Rough figures, taken from calculations and perturbed at random

monoclinic hafnium(IV) oxide (space group P2_1/c), complex of a barium-for-hafnium substitution and a tantalum-for-hafnium substitution (Ba_Hf–Ta_Hf)
functional: approximate HSE06 hybrid DFT
remark: the host may rearrange around Ba_Hf–Ta_Hf(+2); a lower state of Ba_Hf–Ta_Hf(+2) may be missing; the host may rearrange around Ba_Hf–Ta_Hf(+1)
(2+/+) charge transition level above the VBM: 0.32 eV